Provenance: each value below was estimated by a machine-learned model emulating the named method, and none was calculated or measured. Some random noise has been added.

Note that the estimated r2SCAN+rVV10 interfacial work of separation (both surfaces relaxed, impurity retained by the one that binds it more strongly) for the In(101)/polar orthorhombic hafnia-type HfO2(100) junction incorporating a sheet density of 1.1e15 Ti atoms per cm² (remark: this method failed a lab check: a work of adhesion's change between two substrates) is 2.1 J/m2.
Next is an interface between Zn and SiGe(110) containing interstitial S (remark: an idealized interface), where estimated r2SCAN puts the bulk-to-interface segregation energy at about -3.0 eV.
The estimated HSE06 number for the trapping energy (energy released when the neutral cluster binds one more neutral interstitial) of interstitial Hf held at the vacancy-dopant cluster Ge3V in Si is 3.4 eV.
The estimated r2SCAN functional places the dopant segregation energy for the Lu3Si5/Ge(110) interface with the Sn_Ge substitutional defect (remark: an idealized interface) at about -0.17 eV.
Next is substitutional La on the Si site directly beside Pd occupying one Si site in SiGe, ordered as zinc blende (the real alloy is random), where estimated HSE06 puts the association energy (energy released on pairing, with all species neutral) at 1.7 eV.
